Estimated by a model fitted to DFT

formula & symmetry & case & method & remark & result \\
\hline
AlN & - & Mg-Li pair (Mg_Al–Li_i) & ML-predicted HSE06 & - & binding energy (positive if they attract) (Fermi level at the valence band's top) 0.3 eV \\
α-quartz SiO2 & P3221 & N-vacancy pair (N_O–V_Si) & surrogate HSE06 & - & binding energy (positive if they attract) (N_O(-1) + v_Si(0) → N_O–v_Si(-1)) 3.27 eV \\
MgO & Fm-3m & Al on Mg's site next to interstitial Fe & ML-HSE06 & shallow levels aren't counted & transition level below conduction band (+4/+3) 5.6 eV \\
beta-Si3N4 & - & Al-Na pair (Al_Si–Na_Si) & ML-estimated HSE06 & - & binding energy (positive if they attract) (Al_Si(-1) + Na_Si(-3) → Al_Si–Na_Si(-4)) -1.77 eV \\
Si & - & Cr-Li pair (Cr_i–Li_i) & ML-estimated HSE06 & - & binding energy (positive if they attract) (between neutral defects) 0.34 eV \\
diamond-cubic Ge & Fd-3m & Bi on Ge's site next to interstitial Co & ML-predicted HSE06 & - & binding energy (positive if they attract) (Bi_Ge(+1) + Co_i(+1) + 2 e⁻ → Bi_Ge–Co_i(0)) -0.09 eV \\
GaN & - & Hf-O pair (Hf_Ga–O_N) & ML-estimated HSE06 & - & binding energy (positive if they attract) (Fermi level at mid-gap) -0.52 eV \\
HfO2 & Pca21 & Se-N pair (Se_O–N_i) & ML-HSE06 & shallow levels aren't counted & transition level above valence band (+1/-1) 2.76 eV \\
hexagonal La2O3 & P-3m1 & Sc-Sc pair (Sc_La–Sc_La) & estimated HSE06 & - & binding energy (positive if they attract) (Sc_La(0) + Sc_La(+1) → Sc_La–Sc_La(+1)) 0.27 eV \\
cubic Sc2O3 & - & As-Hf pair (As_Sc–Hf_Sc) & ML-estimated HSE06 & shallow levels aren't counted & transition level below conduction band (+3/+1) 3.04 eV \\
NiSi2 & Fm-3m & O migration by the vacancy mechanism, fluorite-type, on Si's site, paired with a vacancy of Si & ML-predicted r2SCAN & - & migration barrier 1.79 eV \\
diamond-cubic C & - & interstitial Co diffusion, q=+2 & ML-predicted r2SCAN & - & migration barrier 1.08 eV \\